# Output of a DFT surrogate for materials that may not exist (not first-principles results)

Within ML-r²SCAN, Y3Cu2In (P4/mmm, #123) is found to have an energy of the lowest-lying plasmon of 12.3 eV.
Sc9Ga3Fe2Ag3Au4 (Cmcm, #63) was studied in ML-r²SCAN, where its C11 equals 144 GPa.